Learned estimates of DFT results for materials that may not exist:

According to ML-r²SCAN+rVV10, Mg3HgS4 (P-4m2) (at 300 K) has an anharmonic linewidth/frequency (heat-capacity-weighted, %) of 2.02.